Q: What does ML-r²SCAN+rVV10 with HSE06 band edges give for a film of rock-salt NdTe (100) on GaAlO3 (10-11) (R-3c) (remark: this method failed a lab check; 4f levels left out)?
A: The Schottky barrier Φn is 1.18 eV.

Task: estimate the ML-r²SCAN+rVV10 with HSE06 band edges result for a film of fcc Ag (111) on cubic K2PdCl6 (100) (remark: this method failed a lab check).
Answer: Schottky barrier Φn 0.46 eV

Q: What does ML-r²SCAN+rVV10 with HSE06 band edges give for a film of tetragonal NbAs (101) on rhombohedral La4Ti3O12 (0001) (remark: this method failed a lab check)?
A: The Schottky barrier Φn is 0.61 eV.

Q: What does ML-r²SCAN+rVV10 with HSE06 band edges give for a film of cubic LaSe (100) on trigonal Si3N4 (10-10) (remark: this method failed a lab check)?
A: The Schottky barrier Φn is 3.33 eV.

Q: What does ML-r²SCAN+rVV10 with HSE06 band edges give for Fm-3m Ag(111) on Pmc21 AlGaN2(100) [wurtzite (11-20)] (remark: this method failed a lab check)?
A: The Schottky barrier Φn is 2.02 eV.

Q: What does ML-r²SCAN+rVV10 with HSE06 band edges give for a film of cubic CoGa (110) on trigonal Sm2O2Se (01-11) (remark: this method failed a lab check; 4f levels left out)?
A: The Schottky barrier Φn is 1.39 eV.

Q: What does ML-r²SCAN+rVV10 with HSE06 band edges give for a film of rhombohedral LiPb (11-20) on tetragonal BaSrTi2O6 (100) [perovskite (110)] (remark: this method failed a lab check)?
A: The Schottky barrier Φn is 0.07 eV.

Q: What does ML-r²SCAN+rVV10 with HSE06 band edges give for a film of tetragonal Ni2B (101) on monoclinic Cu2SnS3 (010) (remark: this method failed a lab check)?
A: The Schottky barrier Φn is -0.04 eV.